ML-HSE06+SOC predicts that an In0.1875Ga0.8125As0.6875Sb0.3125/MgS heterostructure (substrate: InP(001)) (remark: this method failed a lab check) has a barrier height for holes going from In0.1875Ga0.8125As0.6875Sb0.3125 to MgS of 2.5 eV. ML-r2SCAN meta-GGA predicts that LuNi9 in P-1 has a modulus of elasticity in shear of 81 GPa.